Machine-learning estimates, not calculations

Crystal; Functional; Remark; Ideal work of separation [J/m2]
Zr (0001)–rutile-structured GeO2 (100) interface; ML-r²SCAN+rVV10; this method failed a lab check: a work of adhesion's change between two substrates; 5.59
Zr (0001)–TaB (111) interface; ML-r²SCAN+rVV10; this method has passed no lab check, and failed one on pairs that react; 4.72
hexagonal YCu5 (0001)/delafossite PtCoO2 (11-20); ML-r²SCAN+rVV10; -; 3.49
Fm-3m HoS(100) on C2/m Y2Si2O7(110); ML-r²SCAN+rVV10; this method failed a lab check: work of separation; 1.22
hexagonal GaN (0001)A/rhombohedral ScCl3 (0001); ML-r²SCAN+rVV10; -; 0.72
tetragonal TiAl3 (101)/cubic Laves phase YRh2 (111); ML-r²SCAN+rVV10; -; 3.69
β-Mn-type Mo3Al2C (110)/CuAu-type NbIr (110); ML-r²SCAN+rVV10; -; 4.56
Fddd Ag2SeO4(011) on Fddd SrN6(011); ML-r²SCAN+rVV10; -; 0.78
cubic SrPd2 (111)/orthorhombic SrV2O6 (001); ML-r²SCAN+rVV10; this method failed a lab check: work of separation; 1.27
Im-3m Fe(110) on Pmmn RuB2(100); ML-r²SCAN+rVV10; -; 4.19
orthorhombic Cu2SnTe3 (010)/tetragonal Co2B (211); ML-r²SCAN+rVV10; -; 1.81
Pnnm NiSb2(010) on Fm-3m LiBr(100); ML-r²SCAN+rVV10; this method failed a lab check: work of separation; 0.22
B1 TbTe (100)/tetragonal PrSF (001); ML-r²SCAN+rVV10; this method failed a lab check: work of separation; 0.7
cubic VH2 (110)/chalcopyrite MgGeP2 (001); ML-r²SCAN+rVV10; this method failed a lab check: work of separation; 1.73
layered perovskite Ca3Ti2O7 (110)/M-GdNbO4 (010); ML-r²SCAN+rVV10; -; 1.16
hexagonal MoP (0001)/cubic Si (100); ML-r²SCAN+rVV10; this method failed a lab check: work of separation; 4.31
hexagonal Hf5Si3 (10-10)/MgCu2-type NdPt2 (110); ML-r²SCAN+rVV10; -; 4.17
NaCl-type TbAs (100)/cubic RuAl (100); ML-r²SCAN+rVV10; -; 4.04
Pm-3m YAg(110) on I-42m Ag2BaGeS4(100); ML-r²SCAN+rVV10; this method failed a lab check: work of separation; 1.72
hexagonal LaSeF (0001)/cubic InP (111)B; ML-r²SCAN+rVV10; -; 1.26
NaCl-type PaN (111)/hexagonal InN (0001)B; ML-r²SCAN+rVV10; this method failed a lab check: work of separation; 6.57
trigonal Ta2C (01-11)/cubic AuZn (110); ML-r²SCAN+rVV10; -; 2.81
Pnma GeS(001) on I4/mmm Ba2ZrS4(001); ML-r²SCAN+rVV10; -; 0.47
Tl(0001) on HfSi(111) (FeB structure); ML-r²SCAN+rVV10; this method has passed no lab check, and failed one on pairs that react; 1.36
delafossite PtCoO2 (0001)/pyrite-type PtAs2 (100); ML-r²SCAN+rVV10; this method failed a lab check: work of separation; 4.04
hexagonal TiB2 (0001)/NaCl-type GdSb (100); ML-r²SCAN+rVV10; -; 2.87
Zn (0001)–Hf-terminated SrHfO3 (101) interface; ML-r²SCAN+rVV10; this method failed a lab check: a work of adhesion's change between two substrates; 0.83
TiN (001)–NaCl (110) interface; ML-r²SCAN+rVV10; this method failed a lab check: a work of adhesion's change between two substrates; 0.43
Ga (010)–W2C (101) interface; ML-r²SCAN+rVV10; this method has passed no lab check, and failed one on pairs that react; 3.07
cubic CuI (110)/orthorhombic CsO (011); ML-r²SCAN+rVV10; -; 0.26
Pnma BaCu2S2(100) on Pnma YF3(010); ML-r²SCAN+rVV10; -; 0.86
monoclinic ZnV2O6 (001)/tetragonal Li2CN2 (101); ML-r²SCAN+rVV10; -; 1.12